Rough figures, taken from calculations and perturbed at random

{"formula": "zinc-blende GaP", "sg": "F-43m", "case": "extra, interstitial hydrogen atom beside the phosphorus vacancy", "xc": "approximate HSE06", "remark": "v_P–H_i can rearrange into a lower defect", "(+2/0) level measured from the valence band maximum [eV]": 1.28}
{"formula": "α-Al2O3", "case": "Mg_Al-V_Al pair", "xc": "approximate HSE06", "remark": "Mg_Al–v_Al(+2) can rearrange into a lower defect; the host may rearrange around Mg_Al–v_Al(+2); Mg_Al–v_Al(+1) can rearrange into a lower defect; the host may rearrange around Mg_Al–v_Al(+1); Mg_Al–v_Al can rearrange into a lower defect", "(+2/+1) level measured from the valence band maximum [eV]": 0.5}
{"formula": "wurtzite AlN", "sg": "P63mc", "case": "vacancy on the Al site beside Ca substituting for Al", "xc": "approximate HSE06", "remark": "Ca_Al–v_Al(-4) may not be converged; Ca_Al–v_Al can rearrange into a lower defect", "transition level above valence band (-3/-4) [eV]": 3.13}
{"formula": "monoclinic HfO2", "case": "Al on Hf's site next to interstitial Cu", "xc": "approximate HSE06", "ε(0/-2) referenced to the valence band edge [eV]": 5.64}
{"formula": "C", "sg": "Fd-3m", "case": "nearest-neighbor pair of substitutional beryllium on the carbon sublattice and beryllium on the carbon site", "xc": "approximate HSE06", "-1/-2 thermodynamic level (from VBM) [eV]": 1.38}
{"formula": "zinc-blende ZnTe", "case": "N on Te's site next to a vacancy of Zn", "xc": "approximate HSE06", "remark": "N_Te–v_Zn(+2) can rearrange into a lower defect; the host may rearrange around N_Te–v_Zn(+2); N_Te–v_Zn(+1) can rearrange into a lower defect; the host may rearrange around N_Te–v_Zn(+1); N_Te–v_Zn can rearrange into a lower defect", "transition level above valence band (+2/+1) [eV]": -0.15}
{"formula": "periclase (MgO)", "case": "first-neighbour pair formed by F occupying one O site and the V_Mg defect", "xc": "approximate HSE06", "thermodynamic charge transition level (+2/+1) from the valence band [eV]": -0.64}
{"formula": "BN", "sg": "F-43m", "case": "C on B's site next to Si on B's site", "xc": "approximate HSE06", "thermodynamic charge transition level (+2/0) from the valence band [eV]": 3.92}
{"formula": "hafnon, HfSiO4", "case": "P_Si substitutional defect directly beside Al at a site normally held by Si", "xc": "approximate HSE06", "remark": "Al_Si–P_Si(-2) has rearranged away from the named sites; Al_Si–P_Si(-4) has rearranged away from the named sites; some electrons of Al_Si–P_Si(-4) may be the host's own", "-2/-4 level, VBM-referenced [eV]": 7.28}
{"formula": "wurtzite GaN", "case": "Be on Ga's site next to Mn on Ga's site", "xc": "approximate HSE06", "ε(-1/-2) referenced to the valence band edge [eV]": 2.04}
{"formula": "HfZrO4", "sg": "Pc", "case": "Al_Zr-Ga_Hf complex, an ordered alloy", "xc": "approximate HSE06", "remark": "some electrons of Al_Zr–Ga_Hf(-4) may be the host's own; the host may rearrange around Al_Zr–Ga_Hf(-4)", "energy of the -2/-4 transition above the valence band top [eV]": 5.17}
{"formula": "tetragonal SrTiO3", "sg": "I4/mcm", "case": "substitutional Al on the Ti sublattice", "xc": "approximate HSE06", "remark": "sensitive to the host's soft mode; the perfect host can distort, which the reference lacks", "transition level above valence band (+1/-1) [eV]": 0.5}
{"formula": "CuAu-I ordered InGaAs2", "case": "Sn_In-V_In pair, an ordered alloy", "xc": "approximate HSE06", "remark": "Sn_In–v_In can rearrange into a lower defect", "transition level for 0/-1 relative to the VBM [eV]": 0.51}
{"formula": "4H-SiC", "sg": "P63mc", "case": "Ga at a site normally held by Si with substitutional Mg on the Si site as its nearest neighbour", "xc": "approximate HSE06", "transition level above valence band (-1/-2) [eV]": 1.24}
{"formula": "cubic Sc2O3", "case": "nearest-neighbour pair of N on the O sublattice and interstitial H", "xc": "approximate HSE06", "thermodynamic charge transition level (0/-2) from the valence band [eV]": 4.49}
{"formula": "β-Si3N4", "sg": "P63/m", "case": "O interstitial adjacent to a single C atom replacing Si", "xc": "approximate HSE06", "remark": "C_Si–O_i(+2) can rearrange into a lower defect; C_Si–O_i(0) can rearrange into a lower defect; C_Si–O_i can rearrange into a lower defect; the host may rearrange around C_Si–O_i(+2)", "energy of the +2/0 transition above the valence band top [eV]": 0.84}